triclinic TaSbF10 (space group P-1) / ML-r2SCAN and r2SCAN+rVV10 / ε(0) 4.98
Ag7CuCd16Al8S32 (space group I-42m) / ML-r2SCAN / ε(0) 8.7
orthorhombic KSiTe2 (space group Fmm2) / ML-r2SCAN / ε(0) 8.2
Rb2ThW3O12 (space group C2/c) / ML-r2SCANh / ε(0) 12.7
monoclinic Bi2Si2O7 (space group C2/m) / ML-r2SCAN / ε(0) 19.1
ZnSe2 (space group Pa-3) / ML-r2SCAN / ε(0) 20.6
monoclinic Fr3Eu2As3PbSe9 (space group P21/c) / ML-r2SCAN+rVV10 and HSE06 / ε(0) 12.0
tetragonal CuInSi2P4 (space group I-4) / ML-r2SCAN and r2SCAN+rVV10 / ε(0) 12.5